Estimates, from a fitted model

# ML-estimated lattice thermal conductivity [W/(m K)]; ML-estimated coefficient of thermal expansion [10⁻⁶/K]
Ca3AlAs3: 1.92, 13.9
Li0.3Ag0.7LuTe2: 0.72, 13.5
BaGeAu: 1.43, 14.7
SrMg2Bi2: 4.03, 15.4
Ti2TlCo2S4: 3.48, 13.0
Ga3Zn: 2.44, 18.1
K7ZnSb2P: 0.54, 32.3
LaAlSb: 2.90, 12.9
YZrAlNiPt: 4.15, 10.7
Mn2Sb0.97Bi0.03 [P4/nmm, no. 129]: 2.50, 32.2
BaNi2Sb2: 2.42, 16.5
SrNiP: 5.8, 14.2
Cd2Al2Se5: 2.38, 9.7
Eu0.5Ba1.5ZnSb2: 0.63, 16.1
Ca0.376Ba0.564Fe4Te12.08: 1.43, 17.2
CdSnSb2: 2.74, 5.8
LaTlTe2: 0.77, 15.7
Sn2Sb2Te5: 0.52, 18.8
Pt0.99Rh0.01P2: 47.2, 5.5
ZrCoSb0.9P0.1: 12.5, 8.5
Gd0.06Lu0.94Al2Pd5: 3.13, 12.6
Hf1.1Ag0.9Se1.9: 1.42, 13.1
MnAsS: 6.8, 15.7
Al3Os: 5.5, 9.1
Ti0.84Zr0.22Al0.8836Ga0.0564: 10.2, 10.8
K9Dy2Ga3As2P6: 1.00, 22.8
MgCu2SnTe4: 2.79, 8.4
V2Co4P3: 7.0, 10.8
FeTeAs2 [Im-3, no. 204]: 4.76, 11.7
ZrCo0.95Ir0.05Bi: 7.5, 8.9